PtBi on GaAs(001); ML-r2SCAN; interfacial energy σ 0.62 J/m^2
amorphous Zr0.6Ge0.4O2 on GaN; ML-r²SCAN with hybrid band edges (remark: a learned potential made the glass; this method failed a lab check); ΔE_c (Zr0.6Ge0.4O2 minus GaN) 1.58 eV
VZr gate on amorphous HfO2, with 2 interfacial O atoms per nm²; ML-r2SCAN (remark: a learned potential made the glass); work per unit area to separate the interface without relaxation 3.72 J/m^2
YMn6Ge6 in Fm-3m; ML-r2SCAN; estimated band-gap energy 0.00 eV
Sn4Rh2AlAs in P-6m2; ML-r2SCAN; bulk elastic modulus 96 GPa
Al2SnO5 in Cmcm, neutral Sn monovacancy (VSn), Sn-rich; ML-r2SCAN; formation enthalpy 9.77 eV
tungsten ditelluride in P63/mmc, Te antisite on the W site (TeW); ML-HSE06 (remark: further charges may be stable); (−1/0) defect level above the top of the valence band 0.83 eV
BiFeO(TiO4) in P21/c, (010) facet, from the bulk band edges; ML-HSE06; ionization energy 7.59 eV
InxGa1−xAs (x = 0.375)/In0.875Al0.125As0.5625P0.4375, (001) orientation, at the in-plane lattice constant of InP; ML-HSE06+SOC (remark: this method failed a lab check); valence-band offset (In0.375Ga0.625As minus In0.875Al0.125As0.5625P0.4375) 0.24 eV
MgInAlO4 in Cmcm; ML-HSE06 (remark: without LO-TO splitting); highest-frequency Γ mode without LO–TO splitting 821 cm^-1
MnFeO3 in C2/m; ML-r2SCAN; ε_s 16.5
rhombohedral BaGeF6(11-20) on Cs2Te(110) [Fm-3m], lattice match 2; ML-r²SCAN+rVV10 (remark: this method failed a lab check); work of separation (WoS) 0.36 J/m^2
amorphous SiYScTaOx (Si:Y:Sc:Ta = 44:36:11:9); ML-r2SCAN (remark: a learned potential made the glass); estimated bandgap energy with band tails included 4.32 eV
a-As0.12Te0.73Se0.15; ML-r²SCAN+D3 (remark: a learned potential made the glass); formation energy per atom 0.11 eV per atom
amorphous B47Si33Nb11Sr9 oxide; ML-r²SCAN with HSE06's shift (remark: a learned potential made the glass; this method failed a lab check); estimated Tauc bandgap E_g 4.90 eV
Sr6Y3Tl2InO3 in P1; ML-r²SCANh; estimated band-gap energy 0.08 eV
(21-30)-oriented indium phosphide surface in P63mc, from the bulk band edges; ML-HSE06; ionization energy 5.53 eV
Ta2Se–1L PdS2 interface; ML-r²SCAN+rVV10; energy per unit area to separate the interface into unrelaxed slabs 0.33 J/m^2
amorphous S50Mo47Ta3 oxide; ML-r²SCAN+rVV10 (remark: a learned potential made the glass); formation energy per atom -2.00 eV per atom
YSbTeS2 in P2/c, temperature: 300; ML-r²SCAN+rVV10; average lattice thermal conductivity κ_L at room temperature without isotope scattering (Boltzmann transport equation, r2SCAN) 2.35 W/m·K
NaGe6As6 in C2/m, neutral Na monovacancy (VNa), Na-rich; ML-r²SCAN+rVV10; formation enthalpy 2.12 eV
a-SiTaAlOxNy (Si:Ta:Al = 55:35:10, O:N = 69:31); ML-r2SCAN (remark: a learned potential made the glass); formation energy per atom -2.26 eV per atom
ScGaS3 in Cmc21, Ga vacancy; ML-HSE06 (remark: further charges may be stable); (−1/0) defect level above the top of the valence band 0.94 eV
cubic PtAs2(100) on tetragonal Ag2BaGeS4(100); ML-r²SCAN+rVV10 (remark: this method failed a lab check); work of separation (WoS) 0.82 J/m^2
(101)-oriented IrIn2 surface in I4/mcm; ML-r2SCAN; E_vac − E_F 4.23 eV
MgHfSn4 in I4/mcm; ML-r2SCAN; estimated band-gap energy 0.00 eV
a-Hf0.59Ta0.23La0.18O2.025; ML-r²SCAN+rVV10 (remark: a learned potential made the glass); density ρ 8.54 g cm⁻³
Sr3Nb gate on amorphous Al2O3; ML-r2SCAN (remark: a learned potential made the glass); work per unit area to separate the interface without relaxation 2.60 J/m^2
Ca2Bi2Se5 in P-3m1, Sb dopant on a Se site (SbSe), in the growth that favours it most; ML-r²SCAN+rVV10 with HSE06 band edges (remark: further charges may be stable); formation energy ΔE_f with the Fermi level at the center of the bandgap 0.71 eV
YMg5 in C2/m; ML-r2SCAN; bulk elastic modulus 40.5 GPa
tetragonal BiOI(001) on SiO2(001) [P43212]; ML-r²SCAN+rVV10 (remark: this method failed a lab check); work of separation (WoS) 0.51 J/m^2
LaZrAg3As3 in C2/m, (112) surface; ML-RPBE; CO adsorption energy (RPBE) -0.58 eV